Approximate values from a learned model

| Compound | Space group | System | Functional | Remark | Result |
|---|---|---|---|---|---|
| Ca4Te3S | P4/mmm | - | ML-r2SCAN | without LO-TO splitting | highest Γ-point phonon frequency 240 cm⁻¹ |
| fcc Pd (100)/trigonal BaMg<sub>2</sub>P<sub>2</sub> (0001) interface | - | - | ML-r2SCAN+rVV10 | this method failed a lab check | work of interfacial separation 2.51 J/m^2 |
| ordered Mg<sub>0.25</sub>Hg<sub>0.75</sub>S | C2/c, monoclinic | (110) surface | ML-r2SCAN | - | IP 6.14 eV |
| Sb<sub>2</sub>OS<sub>2</sub> | Pnma, orthorhombic | (103) surface | ML-r2SCAN+rVV10 | - | surface energy 0.28 J/m^2 |